Rough figures, taken from calculations and perturbed at random.

The approximate PBE0 result for the complex binding energy for La_Zr′ + V_O^× → (La_Zr-V_O)′ (energy released on pairing) of an O monovacancy paired with a La dopant on a Zr site (V_O–La_Zr) in monoclinic ZrO2 is -0.2 eV.
[approximate HSE06] The trap level Et − Ev (+/0) for a La dopant on a Hf site paired with an Al dopant on a Hf site (La_Hf–Al_Hf) in monoclinic HfO2 (P2_1/c) (remark: the host may rearrange around Al_Hf–La_Hf(+1); a lower state of Al_Hf–La_Hf(+1) may be missing; the host may rearrange around Al_Hf–La_Hf(0)) is about 0.3 eV.
Within approximate PBE0, the complex binding energy for Al_Zr′ + V_O^•• → (Al_Zr-V_O)^• (energy released on pairing) for an O monovacancy paired with an Al dopant on a Zr site (V_O–Al_Zr) in monoclinic ordered Hf0.5Zr0.5O2 (Pc, ordered alloy) comes to about 0.7 eV.
Applied to the c-BN(001)–ScB2 interface (remark: this method failed its lab check), approximate r2SCAN with HSE06 band edges gives the n-type Schottky barrier as 2.20 eV.
The approximate r2SCAN+rVV10 with HSE06 band edges prediction for the barrier height for electrons going from MoSi2N4 to WSi2N4 of WSi2N4 on MoSi2N4 is about 0.2 eV.
The barrier height for electrons going from MoSe2 to In2Se3-tet for In2Se3-tet on MoSe2, according to approximate r2SCAN+rVV10 with HSE06 band edges, is about -0.42 eV.
Note on orthorhombic LaGaO3(110) on top of hexagonal WSe2(0001): barrier height for electrons going from WSe2 to LaGaO3 with approximate r2SCAN+rVV10 with HSE06 band edges is about 2.04 eV.
Note that the approximate r2SCAN+rVV10 work of separation W_sep for bilayer ThTe2 (remark: this method failed a lab check: work of separation) is 0.34 J/m2.
At the approximate r2SCAN+rVV10 level, the work of separation without relaxation for monolayer MoTe2 on Ru(10-10) is about 1.73 J/m2.
If you need the energy for Ge-site substitution in the second atomic layer of Ge with respect to the main interfacial site for thallium replacing germanium or silicon at the interface between the Ge layer and the Si0.25Ge0.75(001) substrate (1.59×10¹⁴ cm⁻²) (remark: the alloy is an ordered stand-in), approximate HSE06 gives 0.04 eV.
We report the approximate r2SCAN with HSE06 band edges n-type Schottky barrier for Au2Bi on Si(111) (remark: this method failed its lab check) as about 0.93 eV.
The approximate r2SCAN highest solute-jump saddle-point energy Esp for vacancy-assisted diffusion of substitutional Pd on Ni sites in orthorhombic NiSi is 2.7 eV.
Note that the approximate r2SCAN metastable trap level Et − Ev (−/2−) for an interstitial H atom paired with an Al dopant on a Hf site (H_i–Al_Hf) in monoclinic ordered Hf0.5Zr0.5O2 (Pc, ordered alloy) is 2.48 eV.
